# Predictions of a model fitted to DFT (not first-principles results)

With ML-r2SCAN with HSE06 band edges, we obtain for a chlorine-for-oxygen substitution in NbSbO4 (Pna2_1, #33) (in the growth that favours it most) (remark: further charges may be stable) a defect formation energy at mid-gap of 1.1 eV.